Surrogate-model predictions

* MgF2(101) [P42/mnm]/BP(110) [F-43m] interface: estimated r2SCAN+rVV10 ideal work of separation (W_sep) 0.73 J m-2
* PtSi(100) [Pnma]/YSF(0001) [P63/mmc] interface: estimated r2SCAN+rVV10 (remark: this method failed a lab check: work of separation) ideal work of separation (W_sep) 0.8 J m-2
* YPt3(111) [Pm-3m]/AlGaAs2(100) [P-4m2] [zincblende (110)] interface: estimated r2SCAN+rVV10 (remark: this method failed a lab check: work of separation) ideal work of separation (W_sep) 2.18 J m-2
* YGa2(0001) [P6/mmm]/Rb2PtS2(001) [Immm] interface: estimated r2SCAN+rVV10 (remark: this method failed a lab check: work of separation) ideal work of separation (W_sep) 0.45 J m-2
* RuAl(110) on NbN(110) (rock salt structure): estimated r2SCAN+rVV10 (remark: this method has passed no lab check, and failed one on pairs that react) separation work 3.83 J m-2
* Li2S(111) [Fm-3m]/Sr4P2O(001) [I4/mmm] interface: estimated r2SCAN+rVV10 ideal work of separation (W_sep) 0.73 J m-2
* Fm-3m Cu(100) on Im-3m Li(110): estimated r2SCAN+rVV10 ideal work of separation (W_sep) 2.04 J m-2
* La(001) on Sr-ended SrHfO3(010) (orthorhombic perovskite structure): estimated r2SCAN+rVV10 (remark: this method failed a lab check: a work of adhesion's change between two substrates) separation work 1.2 J m-2
* NbN(10-11) [P-6m2]/RuAl2(111) [Fddd] interface: estimated r2SCAN+rVV10 (remark: this method failed a lab check: work of separation) ideal work of separation (W_sep) 3.4 J m-2
* CsF(100) [Fm-3m]/Ga2AsP(100) [P-4m2] [zincblende (110)] interface: estimated r2SCAN+rVV10 ideal work of separation (W_sep) 0.23 J m-2
* Mg(0001) [P63/mmc]/CsN3(100) [I4/mcm] interface: estimated r2SCAN+rVV10 (remark: this method failed a lab check: work of separation) ideal work of separation (W_sep) 0.43 J m-2
* 6H SiC(0001)B/FeAs2(001) [Pnnm] interface: estimated r2SCAN+rVV10 ideal work of separation (W_sep) 3.12 J m-2
* Au(111) [Fm-3m]/ScAl3C3(0001) [P63/mmc] interface: estimated r2SCAN+rVV10 (remark: this method failed a lab check: work of separation) ideal work of separation (W_sep) 1.85 J m-2
* P4/mmm PdHg(101) on I4/mmm La2BiO2(103): estimated r2SCAN+rVV10 ideal work of separation (W_sep) 1.15 J m-2
* Rh(111) [Fm-3m]/Ba3MgNb2O9(11-20) [P-3m1] interface: estimated r2SCAN+rVV10 (remark: this method failed a lab check: work of separation) ideal work of separation (W_sep) 1.47 J m-2
* Li(110) on a β-gallia-structured Ga2O3(100) substrate: estimated r2SCAN+rVV10 (remark: this method failed a lab check: a work of adhesion's change between two substrates) separation work 1.5 J m-2
* Fd-3m YRh2(110) on Fm-3m HfB12(110): estimated r2SCAN+rVV10 ideal work of separation (W_sep) 5.06 J m-2
* SrF2(110) [Fm-3m]/Ge3N4(10-10) [P31c] interface: estimated r2SCAN+rVV10 ideal work of separation (W_sep) 1.21 J m-2
* F-43m ZnSe(111)A on Pnma BaH2(001): estimated r2SCAN+rVV10 ideal work of separation (W_sep) 1.09 J m-2
* YSi(111) [Cmcm]/Cr3C2(001) [Pnma] interface: estimated r2SCAN+rVV10 ideal work of separation (W_sep) 3.33 J m-2
* InSe(0001) [P63/mmc]/Bi2O2S(021) [Pnnm] interface: estimated r2SCAN+rVV10 ideal work of separation (W_sep) 0.26 J m-2
* Cu2HgGeS4(110) [I-42m]/ScN(100) [Fm-3m] interface: estimated r2SCAN+rVV10 ideal work of separation (W_sep) 0.84 J m-2
* I41/amd WB(001) on P63/mmc La(0001): estimated r2SCAN+rVV10 ideal work of separation (W_sep) 3.27 J m-2
* P42/ncm AuBr(001) on Fm-3m BaO(100): estimated r2SCAN+rVV10 ideal work of separation (W_sep) 0.26 J m-2